Estimates for ideal, clean interfaces

Pm-3m SmRh(111) on R-3 BiI3(0001) was studied in ML-r2SCAN+rVV10 (remark: this method failed a lab check: work of separation), where its work of separation equals 1.42 J/m².
Within ML-r2SCAN+rVV10, tetragonal MgSb<sub>2</sub>O<sub>6</sub>(100) covered by cubic CaTe(100) is found to have a work of separation of 1.12 J/m².
cubic ScRh<sub>3</sub>(100) covered by tetragonal Hf<sub>5</sub>Te<sub>4</sub>(110) was studied in ML-r2SCAN+rVV10, where its work of separation equals 2.83 J/m².
Within ML-r2SCAN+rVV10, rhombohedral MgCO<sub>3</sub>(10-14) covered by tetragonal BaTe<sub>2</sub>(100) is found to have a work of separation of 0.43 J/m².
Within ML-r2SCAN+rVV10, orthorhombic SrGd<sub>2</sub>O<sub>4</sub>(001) covered by cubic VFeSb(110) is found to have a work of separation of 1.57 J/m².
Within ML-r2SCAN+rVV10, cubic VIr<sub>3</sub>(110) covered by cubic NdHg(111) is found to have a work of separation of 3.75 J/m².
hexagonal Mg(10-11) covered by monoclinic Pt<sub>6</sub>Si<sub>5</sub>(001) was studied in ML-r2SCAN+rVV10, where its work of separation equals 2.8 J/m².
Within ML-r2SCAN+rVV10, cubic TiTc(100) covered by tetragonal Co<sub>2</sub>B(110) is found to have a work of separation of 4.83 J/m².
Within ML-r2SCAN+rVV10, trigonal MgAl<sub>2</sub>C<sub>2</sub>(0001) covered by monoclinic Ag<sub>2</sub>SiS<sub>3</sub>(10-1) is found to have a work of separation of 0.69 J/m².
Within ML-r2SCAN+rVV10, ruthenium diboride-type RuB<sub>2</sub>(110) with a CuAu(101) overlayer (remark: this method has passed no lab check, and failed one on pairs that react) is found to have a work of separation of 2.93 J/m².
Within ML-r2SCAN+rVV10, cubic ScPt(110) covered by tetragonal IrO<sub>2</sub>(110) is found to have a work of separation of 4.12 J/m².
Within ML-r2SCAN+rVV10, tetragonal MgH<sub>2</sub>(101) covered by orthorhombic Cr<sub>3</sub>C(010) (remark: this method failed a lab check: work of separation) is found to have a work of separation of 2.85 J/m².
hexagonal ThNi<sub>2</sub>(10-11) covered by cubic YMg(100) was studied in ML-r2SCAN+rVV10, where its work of separation equals 2.63 J/m².
Within ML-r2SCAN+rVV10, cubic LiF(100) covered by hexagonal ZrTe(11-20) (remark: this method failed a lab check: work of separation) is found to have a work of separation of 0.23 J/m².
Within ML-r2SCAN+rVV10, cubic TiC(100) covered by orthorhombic WP<sub>2</sub>(021) is found to have a work of separation of 1.63 J/m².
tetragonal TeO<sub>2</sub>(110) covered by cubic Pt(110) was studied in ML-r2SCAN+rVV10 (remark: this method failed a lab check: work of separation), where its work of separation equals 1.3 J/m².
hexagonal InGaO<sub>3</sub>(0001) covered by tetragonal Ti<sub>5</sub>Te<sub>4</sub>(100) was studied in ML-r2SCAN+rVV10 (remark: this method failed a lab check: work of separation), where its work of separation equals 0.94 J/m².
In(101) on Ni2Si(101) (Co2Si structure) was studied in ML-r2SCAN+rVV10 (remark: this method has passed no lab check, and failed one on pairs that react), where its work of separation equals 2.06 J/m².
Within ML-r2SCAN+rVV10, cubic NbIr<sub>3</sub>(100) covered by hexagonal Zr<sub>2</sub>InN(0001) is found to have a work of separation of 6.3 J/m².
rhombohedral B<sub>6</sub>P(01-12) covered by tetragonal Hf<sub>3</sub>Te<sub>2</sub>(001) was studied in ML-r2SCAN+rVV10 (remark: this method failed a lab check: work of separation), where its work of separation equals 0.58 J/m².
Within ML-r2SCAN+rVV10, cubic CeO<sub>2</sub>(110) covered by rhombohedral BiAlO<sub>3</sub>(11-20) is found to have a work of separation of 1.6 J/m².
cubic TbMg(110) covered by tetragonal CoSn<sub>2</sub>(100) was studied in ML-r2SCAN+rVV10, where its work of separation equals 1.96 J/m².
Within ML-r2SCAN+rVV10, cubic ZrO<sub>2</sub>(111) covered by tetragonal HfSiS(001) (remark: this method failed a lab check: work of separation) is found to have a work of separation of 0.37 J/m².
orthorhombic Ir<sub>3</sub>Si<sub>4</sub>(100) covered by hexagonal Ti<sub>2</sub>AlN(0001) was studied in ML-r2SCAN+rVV10, where its work of separation equals 4.62 J/m².
Mo-terminated A15-type Mo<sub>3</sub>Si(110) with an Al(111) overlayer was studied in ML-r2SCAN+rVV10 (remark: this method has passed no lab check, and failed one on pairs that react), where its work of separation equals 4.25 J/m².
P6222 NbSi2(10-11) on R-3c RhF3(01-12) was studied in ML-r2SCAN+rVV10 (remark: this method failed a lab check: work of separation), where its work of separation equals 2.67 J/m².
TiSi<sub>2</sub>(021) [Cmcm] covered by tetragonal Sn(110) was studied in ML-r2SCAN+rVV10, where its work of separation equals 1.52 J/m².
Fm-3m TaN(100) on P-3m1 Ta2C(10-10) was studied in ML-r2SCAN+rVV10, where its work of separation equals 4.75 J/m².
Within ML-r2SCAN+rVV10, orthorhombic BaZnF<sub>4</sub>(010) covered by hexagonal PtSb(10-10) (remark: this method failed a lab check: work of separation) is found to have a work of separation of 0.29 J/m².
Within ML-r2SCAN+rVV10, Ni(111) on Ta2O5(100) (B-type pentoxide structure) (remark: this method failed a lab check: a work of adhesion's change between two substrates) is found to have a work of separation of 1.22 J/m².
Pm-3n V3Si(110) on Fm-3m La(100) was studied in ML-r2SCAN+rVV10, where its work of separation equals 2.96 J/m².
Within ML-r2SCAN+rVV10, rhombohedral MgTiO<sub>3</sub>(10-14) covered by rhombohedral MnTiO<sub>3</sub>(10-14) is found to have a work of separation of 1.97 J/m².